Estimated by a model fitted to DFT

film of orthorhombic scandium monogermanide (010) on tetragonal InGaP2 (100) [zincblende (110)] by estimated r2SCAN+rVV10 (remark: this method failed a lab check: work of separation) => work per unit area to separate the interface into two free surfaces 1.48 J/m2
cobalt (0001) bonded to V-terminated vanadium aluminum carbide (0001) by estimated r2SCAN+rVV10 (remark: this method has passed no lab check, and failed one on pairs that react) => reversible work per unit area to separate the interface into two free surfaces 5.19 J/m2
film of orthorhombic Ru5Si3 (010) on tetragonal diiron boride (101) by estimated r2SCAN+rVV10 => work per unit area to separate the interface into two free surfaces 4.07 J/m2
P6/mmm NbB2(10-11) on Imm2 Cu2GeTe3(010) by estimated r2SCAN+rVV10 => work per unit area to separate the interface into two free surfaces 1.25 J/m2
P63/mmc Pt2Si3(10-10) on F-43m GaAs(100) by estimated r2SCAN+rVV10 (remark: this method failed a lab check: work of separation) => work per unit area to separate the interface into two free surfaces 1.58 J/m2
film of titanium disilicide (010) (Cmcm) on monoclinic neodymium disulfide (010) by estimated r2SCAN+rVV10 (remark: this method failed a lab check: work of separation) => work per unit area to separate the interface into two free surfaces 1.9 J/m2
Fm-3m HfN(100) on P213 RuSi(110) by estimated r2SCAN+rVV10 (remark: this method failed a lab check: work of separation) => work per unit area to separate the interface into two free surfaces 2.81 J/m2
film of orthorhombic Zr2Se (100) on monoclinic niobium triselenide (10-1) by estimated r2SCAN+rVV10 => work per unit area to separate the interface into two free surfaces 1.65 J/m2
film of tetragonal Ta2Se (001) on rhombohedral diyttrium carbide (10-14) by estimated r2SCAN+rVV10 => work per unit area to separate the interface into two free surfaces 1.26 J/m2
film of rhombohedral RbDyO2 (10-11) on tetragonal AlGaAs2 (112) [zincblende (110)] by estimated r2SCAN+rVV10 => work per unit area to separate the interface into two free surfaces 0.97 J/m2
film of WC-type molybdenum phosphide (0001) on cubic lead telluride (100) by estimated r2SCAN+rVV10 (remark: this method failed a lab check: work of separation) => work per unit area to separate the interface into two free surfaces 2.7 J/m2
film of orthorhombic scandium digermanide (010) on monoclinic niobium ditelluride (10-1) by estimated r2SCAN+rVV10 => work per unit area to separate the interface into two free surfaces 1.2 J/m2
film of rutile iridium oxide (100) on perovskite yttrium scandate (100) by estimated r2SCAN+rVV10 (remark: this method failed a lab check: work of separation) => work per unit area to separate the interface into two free surfaces 2.95 J/m2
I4/mmm WSi2(001) on P6/mmm ThNi2(0001) by estimated r2SCAN+rVV10 => work per unit area to separate the interface into two free surfaces 4.6 J/m2
film of rock-salt sodium iodide (100) on rhombohedral sodium yttrium sulfide (10-14) by estimated r2SCAN+rVV10 => work per unit area to separate the interface into two free surfaces 0.27 J/m2
film of cubic LuMg (111) on tetragonal titanium trialuminide (001) by estimated r2SCAN+rVV10 => work per unit area to separate the interface into two free surfaces 2.42 J/m2
Hf(0001) on SrF2(110) (fluorite structure) by estimated r2SCAN+rVV10 (remark: this method failed a lab check: a work of adhesion's change between two substrates) => reversible work per unit area to separate the interface into two free surfaces 0.89 J/m2
film of cubic LaPd3 (110) on fcc palladium (100) by estimated r2SCAN+rVV10 => work per unit area to separate the interface into two free surfaces 3.39 J/m2
P63/mmc TaS2(0001) on Fm-3m ThO2(111) by estimated r2SCAN+rVV10 (remark: this method failed a lab check: work of separation) => work per unit area to separate the interface into two free surfaces 0.62 J/m2
film of orthorhombic ruthenium diboride (100) on hexagonal Sc5Si3 (0001) by estimated r2SCAN+rVV10 => work per unit area to separate the interface into two free surfaces 3.39 J/m2
film of fcc silver (110) on hexagonal chromium aluminum carbide (10-10) by estimated r2SCAN+rVV10 => work per unit area to separate the interface into two free surfaces 1.74 J/m2
P63/mmc Sr(0001) on Cmcm ZrSi(010) by estimated r2SCAN+rVV10 => work per unit area to separate the interface into two free surfaces 1.74 J/m2
Cmcm ZrSi2(021) on Fm-3m ZrC(100) by estimated r2SCAN+rVV10 => work per unit area to separate the interface into two free surfaces 2.15 J/m2
film of hexagonal indium nitride (11-20) on cubic lead sulfide (100) by estimated r2SCAN+rVV10 => work per unit area to separate the interface into two free surfaces 1.74 J/m2
film of cubic ZrRh3 (110) on hexagonal ZrNi3 (10-10) by estimated r2SCAN+rVV10 => work per unit area to separate the interface into two free surfaces 4.36 J/m2
Fm-3m Ir(110) on P-3m1 ZrS2(0001) by estimated r2SCAN+rVV10 (remark: this method failed a lab check: work of separation) => work per unit area to separate the interface into two free surfaces 1.9 J/m2
film of cubic AuZn (100) on rhombohedral AgScO2 (01-12) by estimated r2SCAN+rVV10 (remark: this method failed a lab check: work of separation) => work per unit area to separate the interface into two free surfaces 1.52 J/m2
film of hexagonal ruthenium (10-11) on monoclinic niobium triselenide (001) by estimated r2SCAN+rVV10 => work per unit area to separate the interface into two free surfaces 2.59 J/m2
film of NiAs-type rhodium monotelluride (10-10) on monoclinic lanthanum tantalate (001) by estimated r2SCAN+rVV10 (remark: this method failed a lab check: work of separation) => work per unit area to separate the interface into two free surfaces 0.42 J/m2
film of hexagonal Ti2GaC (0001) on perovskite yttrium scandate (110) by estimated r2SCAN+rVV10 (remark: this method failed a lab check: work of separation) => work per unit area to separate the interface into two free surfaces 2.26 J/m2
film of tetragonal iron platinum (001) on hexagonal Nb3S4 (10-10) by estimated r2SCAN+rVV10 => work per unit area to separate the interface into two free surfaces 2.6 J/m2
film of tetragonal strontium disulfide (001) on fluorite-type mercuric fluoride (100) by estimated r2SCAN+rVV10 => work per unit area to separate the interface into two free surfaces 2.45 J/m2